Properties predicted by machine learning (not first-principles results)

BaGe8BSe7S4 (space group P-1)
functional: ML-r2SCAN, averaged at 300 K, over all directions
average hole effective mass: 1.7 m0

amorphous SiO₂/HfO₂ with a mixed-oxide dipole layer (75% Pr, 25% Mg)
functional: ML-DFT-r2SCAN
remark: a learned potential made the glass; this method failed a lab check; the HfO2 is largely crystalline
threshold-voltage change (ΔVTH): -0.57 V

amorphous Si₀.₈₈Al₀.₁₂O₁.₄₃₅N₀.₃₃₇
functional: ML-r2SCAN+rVV10
remark: a learned potential made the glass
Young's modulus: 102 GPa

monoclinic K₃(Se₂O₇)(HSeO₄) (space group P2₁/c, no. 14)
functional: ML-DFT-r2SCAN
me*: 0.8 m0